crystal & symmetry & system & theory & remark & result \\
\hline
S5 Sb2 Sr2(010) surface & P2_1/c & from the bulk band edges & ML-r2SCAN meta-GGA & - & E_vac − E_VBM 4.69 eV \\
Al1 Fe9 Ga4 In1 Y1 & P2 & - & ML-r2SCAN meta-GGA & - & K0 118 GPa \\
a-HfO2 with an Ir3V overlayer & - & - & ML-r2SCAN meta-GGA & a learned potential made the glass; this method failed a lab check & effective work function (EWF) 4.52 eV \\
Ag5 Ga1 Pt3 & P-3m1 & - & ML-r2SCAN meta-GGA & - & free-carrier plasma frequency 6.21 eV \\